ML-r2SCAN predicts that amorphous SiO2/HfO2 with an oxide layer of 50% P and 50% W (remark: a learned potential made the glass; this method failed a lab check; the HfO2 is largely crystalline) has a threshold shift of -0.353 V.
ML-HSE06 + SOC predicts that ZnSTe (Te content 31.25%)/MgS on a (110) GaAs substrate (remark: this method failed a lab check) has a hole barrier from the first layer into the second of 2.00 eV.
ML-r2SCAN gives amorphous Si33As31Se36 (remark: a learned potential made the glass) a static dielectric constant of 8.7.
ML-r2SCAN+rVV10 with HSE06 band edges predicts that the ZrGeO$_4$(103)/ScAlN$_2$(110) [wurtzite (10-10)] interface has a valence offset (film less substrate) of -1.65 eV.
ML-r2SCAN gives Rh$_3$MnTi$_4$ (space group P4/mmm) a shear modulus of 61 GPa.
an ML model of a dielectric-dependent hybrid + SOC gives KNbO$_3$/Ba$_{0.5}$Sr$_{0.5}$TiO$_3$ on a (001) KTaO$_3$ substrate (remark: this method failed a lab check) an electron barrier from the first layer into the second of 0.54 eV.
ML-r2SCAN with HSE06 band edges gives the La$_4$Sb$_3$/4H-SiC(000$\bar{1}$) interface (remark: this method failed a lab check) an electron barrier of 2.07 eV.
ML-r2SCAN gives BiSbTe$_4$ (space group C2/c) a shear modulus of 8.6 GPa.